Formula, Space group, Method, Elastic constant (C44) [GPa]
Cs3Al2F9, P63/mmc, ML-r2SCAN+U, 11
CaCuInSi2, Cmcm, ML-r2SCAN, 35
Fe21Sc2B6, Fm-3m, ML-r2SCAN, 92
Sn10Ag6Ni2BaGe2, P4/nmm, ML-r2SCAN, 20
In3KSe5, R3, ML-r2SCAN, 12
CuYTb7La3O17, C2/c, ML-r2SCAN, 51
NiV4O20Bi4, P-1, ML-r2SCAN+U, 33
VHf3, Fm-3m, ML-r2SCAN, 68